formula; symmetry; functional; Young's modulus E [GPa]
Hg2TeAs3; #146; ML-r²SCAN+rVV10; 32
PtVO4; #11; ML-r²SCAN+U; 183